Al(001) on Ta2C(01−12) (anti-CdI2 structure) by ML-r²SCAN+rVV10 (remark: this method failed a lab check) → work of interfacial separation per unit area 3.4 J/m^2
Mo2C(101) (ζ-Fe2N type)–Ni(111) interface by ML-r²SCAN+rVV10 (remark: this method failed a lab check) → work of interfacial separation per unit area 4.1 J/m^2
Ti-terminated TiB2(0001) (aluminium diboride type)–In(101) interface by ML-r²SCAN+rVV10 (remark: this method failed a lab check) → work of interfacial separation per unit area 3.3 J/m^2
Zr-terminated Zr2SnC(0001) (211 MAX type)–Na(110) interface by ML-r²SCAN+rVV10 (remark: this method failed a lab check) → work of interfacial separation per unit area 1.4 J/m^2
C-terminated W2C(110) (ζ-Fe2N type)–Mo(110) interface by ML-r²SCAN+rVV10 (remark: this method failed a lab check) → work of interfacial separation per unit area 4.4 J/m^2
WSi2(110) (molybdenum disilicide type)–CuAu(101) interface by ML-r²SCAN+rVV10 (remark: this method failed a lab check) → work of interfacial separation per unit area 2.8 J/m^2
Au(111) on Nb-ended Nb2AlC(0001) (211 MAX structure) by ML-r²SCAN+rVV10 (remark: this method failed a lab check) → work of interfacial separation per unit area 4.2 J/m^2
Mo2C(101) (ζ-Fe2N type)–Cu3Au(111) interface by ML-r²SCAN+rVV10 (remark: this method failed a lab check) → work of interfacial separation per unit area 3.1 J/m^2
AlF3(11−20) (rhombohedral trifluoride type)–In(101) interface by ML-r²SCAN+rVV10 (remark: this method failed a lab check) → work of interfacial separation per unit area 0.2 J/m^2
Be(0001) on VSi-ended V3Si(001) (A15 structure) by ML-r²SCAN+rVV10 (remark: this method failed a lab check) → work of interfacial separation per unit area 3.7 J/m^2
SrMoO3(110) (cubic perovskite type)–NiAl(110) interface by ML-r²SCAN+rVV10 (remark: this method failed a lab check) → work of interfacial separation per unit area 1.7 J/m^2
HfO2(100) (polar orthorhombic hafnia structure)–Al3Sc(111) interface by ML-r²SCAN+rVV10 (remark: this method failed a lab check) → work of interfacial separation per unit area 1.4 J/m^2
YTaO4(−111) (M′-fergusonite type)–CuPd(110) interface by ML-r²SCAN+rVV10 (remark: this method failed a lab check) → work of interfacial separation per unit area 1.0 J/m^2
Mo2C(101) (ζ-Fe2N type)–Pt(001) interface by ML-r²SCAN+rVV10 (remark: this method failed a lab check) → work of interfacial separation per unit area 4.5 J/m^2
Hf-terminated HfB2(0001) (aluminium diboride type)–CoAl(110) interface by ML-r²SCAN+rVV10 (remark: this method failed a lab check) → work of interfacial separation per unit area 4.7 J/m^2
Zr-terminated CaZrO3(010) (orthorhombic perovskite type)–Zn(0001) interface by ML-r²SCAN+rVV10 (remark: this method failed a lab check) → work of interfacial separation per unit area 0.8 J/m^2
MgTiO3(0001) (ilmenite type)–Sn(100) interface by ML-r²SCAN+rVV10 (remark: this method failed a lab check) → work of interfacial separation per unit area 0.6 J/m^2
MgB-terminated MgB2(10−14) (aluminium diboride type)–CuPd(110) interface by ML-r²SCAN+rVV10 (remark: this method failed a lab check) → work of interfacial separation per unit area 3.1 J/m^2
SrVO3(110) (cubic perovskite type)–Rh(111) interface by ML-r²SCAN+rVV10 (remark: this method failed a lab check) → work of interfacial separation per unit area 1.4 J/m^2
K-terminated KMgF3(001) (cubic perovskite type)–Al(111) interface by ML-r²SCAN+rVV10 (remark: this method failed a lab check) → work of interfacial separation per unit area 0.3 J/m^2
Ta(110) on CaWO4(112) (scheelite structure) by ML-r²SCAN+rVV10 (remark: this method failed a lab check) → work of interfacial separation per unit area 1.6 J/m^2
TiAl-terminated Ti3AlC(111) (antiperovskite type)–Au(001) interface by ML-r²SCAN+rVV10 (remark: this method failed a lab check) → work of interfacial separation per unit area 4.1 J/m^2
Mo2N(001) (anti-anatase type)–Tl(0001) interface by ML-r²SCAN+rVV10 (remark: this method failed a lab check) → work of interfacial separation per unit area 1.6 J/m^2
MoC(10−11) (tungsten carbide type)–Pt3Sn(111) interface by ML-r²SCAN+rVV10 (remark: this method failed a lab check) → work of interfacial separation per unit area 3.6 J/m^2
ScB2(10−11) (aluminium diboride type)–K(110) interface by ML-r²SCAN+rVV10 (remark: this method failed a lab check) → work of interfacial separation per unit area 0.8 J/m^2
Ca(001) on MgTiO3(0001) (ilmenite structure) by ML-r²SCAN+rVV10 (remark: this method failed a lab check) → work of interfacial separation per unit area 2.0 J/m^2
NiSi2(110) (fluorite type)–Rh(001) interface by ML-r²SCAN+rVV10 (remark: this method failed a lab check) → work of interfacial separation per unit area 4.9 J/m^2
BaO-terminated BaZrO3(001) (cubic perovskite type)–Mo(110) interface by ML-r²SCAN+rVV10 (remark: this method failed a lab check) → work of interfacial separation per unit area 0.9 J/m^2
VC(110) (rock salt type)–Al3Sc(111) interface by ML-r²SCAN+rVV10 (remark: this method failed a lab check) → work of interfacial separation per unit area 4.0 J/m^2
Nb(110) on Y2Si2O7(111) (thortveitite structure) by ML-r²SCAN+rVV10 (remark: this method failed a lab check) → work of interfacial separation per unit area 1.6 J/m^2
MgWO4(010) (wolframite type)–K(110) interface by ML-r²SCAN+rVV10 (remark: this method failed a lab check) → work of interfacial separation per unit area 0.5 J/m^2
Ga2O3(100) (β-gallia structure)–Ni(001) interface by ML-r²SCAN+rVV10 (remark: this method failed a lab check) → work of interfacial separation per unit area 1.2 J/m^2